These calculated values have been blurred a little, so none is exact.

The segregation energy at the most favourable site that approximate r2SCAN assigns to a solid solution of iron in tantalum at a temperature of 650 K is -0.92 eV.
For reference, the approximate r2SCAN+rVV10 ideal work of separation for TiO₂(110) [P4₂/mnm] on a MoSe₂(0001) substrate is about 0.06 J/m².
Note on LaInO₃/LaYO₃, (001) orientation, at the in-plane lattice constant of LaInO₃ (remark: this method failed a lab check: barrier for electrons): ΔEc (LaYO₃ relative to LaInO₃) with approximate dielectric-dependent hybrid + SOC is 2.0 eV.
If approximate HSE06 is used for the complex formed by a carbon vacancy and a substitutional arsenic impurity (V_C–As_C) in diamond (carbon), the resulting association energy (neutral pair from neutral constituents, positive means attraction) is 10.42 eV.
With exchange and correlation described by approximate r2SCAN (VASP, relaxed, spin orbit: False), the change in electron barrier height (ΔΦB,n) for In for Si in plane 3 (site 2, with 4 Si as neighbours) at a contact of amorphous Ti0.50Si0.50 on Si, sample 9 is about 0.23 eV.
Approximate r2SCAN predicts the binding energy of the solute-vacancy pair (positive when bound) for Si migration by the vacancy mechanism in Nb (Im-3m, bcc, on Nb's site, paired with a vacancy of Nb) to be 0.5 eV.
For a system consisting of the Ir Σ5(210) GB with interstitial P (site 1) and interstitial B (site 2) in a 2× supercell, the approximate r2SCAN (VASP, on a learned potential's structure, cutoff ev: 450, mesh ang: 32) average segregation energy per defect is about -1.73 eV.
For the change in electron barrier height (ΔΦB,n) for wide model 7 of the a-Ti₀.₅₀Si₀.₅₀/Si interface with S_Si in plane 3 (site 1, 4 Si in the first shell), the approximate HSE06 + SOC value is -0.33 eV.
Result for the complex formed by a sulfur monovacancy and rhenium at the molybdenum position (V_S–Re_Mo) in 2H-moly disulfide (remark: the donor level of Re_Mo is probably too deep), approximate HSE06 level, association energy (neutral pair from neutral constituents, positive means attraction): 0.55 eV.
As for Fm-3m Pd(110) on Pna21 MgGeN2(010) (remark: this method failed a lab check: work of separation), the ideal work of separation with approximate r2SCAN+rVV10 comes out at 2.9 J/m².
We consider interstitial antimony (Sbᵢ) diffusion in gallium mononitride (GaN) (-1 charge state) (remark: In r2SCAN a form with the displaced host atom further from the guest, or the host further rearranged, lies up to 0.3 eV below the lowest compact form), for which the approximate r2SCAN 3D migration energy Em (upper bound) is 2.16 eV.
The Qd that approximate r2SCAN assigns to migration of the Sn_Ag–V_Ag pair in metallic silver (Ag) is about 1.5 eV.
Evaluating the partitioning energy (bulk Si₀.₅Ge₀.₅ minus bulk Ge) for O as an interstitial at the interface of Si0.5Ge0.5 on Ge(001) (1.55×10¹⁴ per cm²) (remark: the alloy is an ordered stand-in) with approximate HSE06 gives about -1.8 eV.
Q: What is the approximate r2SCAN change in the band discontinuities ΔEv and ΔEc (In₀.₅Al₀.₅As minus InP) for Ga in place of Al or In at the interface of In0.5Al0.5As on InP(001) (1.43×10¹⁴ per cm²)? A: about -0.01 eV.
For migration of the Ge_Ru–V_Ru pair in elemental ruthenium (Ru), we find the approximate r2SCAN Qd to be 4.8 eV.
The short answer is that the approximate HSE06 association energy ((Ba_Hf-Ca_Hf)⁺ formed from Ba_Hf⁺ + Ca_Hf⁰, positive means attraction) for the complex formed by calcium at the hafnium position and barium at the hafnium position (Ca_Hf–Ba_Hf) in monoclinic hafnium(IV) oxide (remark: the host may rearrange around Ba_Hf–Ca_Hf(+1); a lower state of Ba_Hf–Ca_Hf(+1) may be missing; the host may rearrange around Ba_Hf(+1); a lower state of Ba_Hf(+1) may be missing; the host may rearrange around Ca_Hf(0)) is about 1.42 eV.
